# Surrogate-model predictions for possibly hypothetical materials (not simulated directly)

When Fr2Cd3Se4 (Ibam) is calculated with ML-r2SCAN+rVV10, the cohesion energy is 2.85 eV atom⁻¹.
When MgRh2Hf (P4/mmm) is calculated with ML-r²SCAN, the ωp,min is 2.67 eV.